formula & symmetry & functional & R(633 nm) [%] \\
\hline
Cr2Fe & P-62m & ML-r2SCAN meta-GGA & 58.9 \\